formula  method  remark  ΔE_form [eV atom⁻¹]
Ge₁₇.₆Mg₁₇.₂La₈.₁O₄₂.₃N₁₄.₉ glass  ML-r2SCAN meta-GGA  a learned potential made the glass  -2.24
Ga-Sc-Ti-O glass (cation ratio Ga:Sc:Ti = 67:27:6)  ML-r2SCAN meta-GGA  a learned potential made the glass  -2.65
gallium-germanium-tellurium-selenium glass (5 at.% Ga, 16 at.% Ge, 66 at.% Te and 13 at.% Se)  ML-r²SCAN+D3  a learned potential made the glass  -0.01
Ta-Si-Sc-O glass (cation ratio Ta:Si:Sc = 53:37:10)  ML-r2SCAN meta-GGA  a learned potential made the glass  -3.00
amorphous As29Bi18Si27Se26  ML-r²SCAN+D3  a learned potential made the glass  -0.11
germanium-antimony-selenium-sulfur glass (28 at.% Ge, 15 at.% Sb, 28 at.% Se and 29 at.% S)  ML-r²SCAN+D3  a learned potential made the glass  -0.19
Sr-Si-La-O glass (cation ratio Sr:Si:La = 48:40:12)  ML-r2SCAN meta-GGA  a learned potential made the glass  -3.25
amorphous Si56Al36La8 oxide  ML-r2SCAN meta-GGA  a learned potential made the glass  -3.05